Rough figures, taken from calculations and perturbed at random.

For crystalline W$_{3}$AlN$_{4}$ in contact with Al$_{2}$O$_{3}$, interfacial oxygen 7 nm⁻² (remark: a learned potential made the glass), approximate r2SCAN meta-GGA gives the unrelaxed work of separation as about 3.61 J/m².
With exchange and correlation described by approximate HSE06 hybrid DFT, the transition level below conduction band (0/-2) for the complex formed by interstitial H and interstitial H in cuprite (Cu$_{2}$O) (remark: the host may rearrange around H_i–H_i(-2)) is -0.1 eV.
We consider the complex formed by an In monovacancy and Al replacing Ga in InGaZnO$_{4}$ (P2/m, chemically ordered alloy) (remark: Al_Ga–v_In(-2) can rearrange into a lower defect; Al_Ga–v_In can rearrange into a lower defect), for which the approximate PBE0 transition level above valence band (-2/-3) is 2.5 eV.
The predicted upper bound on the migration barrier (in all three dimensions) for Al interstitial migration in SiO$_{2}$ (P3$_{2}$21, α-quartz, q = +3), using approximate r2SCAN meta-GGA, is about 1.90 eV.
If approximate HSE06 hybrid DFT is used for the complex formed by a N monovacancy and Mg replacing Ga in wurtzite GaN (P6$_{3}$mc), the resulting transition level below conduction band (+2/0) is 2.54 eV.
